A fitted model's guesses for known or invented materials.

- CdCuAgSiSe4 [I-4], phosphorus at the silicon position (PSi): ML-r²SCAN with HSE06 band edges (remark: further charges may be stable) (0/+) CTL above the VBM 1.2 eV